## monoclinic SiSn3GePt3O10 [P2_1/c, monoclinic]
ML-r2SCAN results
shear modulus: 51 GPa

## Sn10Zn10W6ON24Te [P3]
ML-r2SCAN results
shear modulus: 28.8 GPa

## orthorhombic Ba2HgZrTe5 [Cmc2_1, orthorhombic]
ML-r2SCAN+rVV10 results
shear modulus: 17.3 GPa

## monoclinic TiAg2Pt2W3Au5 [C2, monoclinic]
ML-r2SCAN results
shear modulus: 55 GPa

## monoclinic Mg2Sn2AsP3 [C2, monoclinic]
ML-r2SCAN+rVV10 results
shear modulus: 28.0 GPa

## tetragonal Sr2MgNi4Sn3 [P-4m2, tetragonal]
ML-r2SCAN results
shear modulus: 25.7 GPa

## cubic Zr4Nb3Pb [Im-3m, cubic]
ML-r2SCAN results
shear modulus: 30.1 GPa

## Ti3NbZn8 [P3m1]
ML-r2SCAN results
shear modulus: 81 GPa

## Ag(BF4)F2 [C2/m]
ML-r2SCAN+rVV10 results
shear modulus: 11.3 GPa

## monoclinic Ba2CuGe3 [Cm, monoclinic]
ML-PBEsol results
shear modulus: 29.8 GPa

## Mn4Co9C4N [Cmmm]
ML-r2SCAN results
shear modulus: 106 GPa

## triclinic SbBrOF8 [P1, triclinic]
ML-r2SCAN results
shear modulus: 5.9 GPa

## tetragonal Pd3MgCu2 [P4/mmm, tetragonal]
ML-r2SCAN+rVV10 results
shear modulus: 54 GPa

## Y2Cu3Ga5 [P4mm]
ML-PBEsol results
shear modulus: 45.0 GPa

## monoclinic Ca4ThGe9N16 [C2/m, monoclinic]
ML-r2SCAN results
shear modulus: 71 GPa

## tetragonal NbPd3Bi2 [P4/mmm, tetragonal]
ML-r2SCAN results
shear modulus: 23.8 GPa

## orthorhombic KMgMn [Pnma, orthorhombic]
ML-r2SCAN results
shear modulus: 9.0 GPa

## V9Nb9Zn17Ga37 [Immm]
ML-r2SCAN results
shear modulus: 76 GPa

## monoclinic Hf2Zr2Ta3Zn2AgC4 [P2_1/m, monoclinic]
ML-r2SCAN results
shear modulus: 93 GPa

## trigonal Sc3HfSn2Se2 [P3m1, trigonal]
ML-r2SCAN results
shear modulus: 41.9 GPa

## LaRh6GaGe3 [P-6m2]
ML-r2SCAN results
shear modulus: 77 GPa

## tetragonal LaPtGa2Al4 [P4/mmm, tetragonal]
ML-r2SCAN results
shear modulus: 62 GPa

## tetragonal Ir4CoNi3B4N4 [P-42m, tetragonal]
ML-r2SCAN results
shear modulus: 114 GPa

## rhombohedral La3CoSb [R3, rhombohedral]
ML-r2SCAN+rVV10 results
shear modulus: 17.7 GPa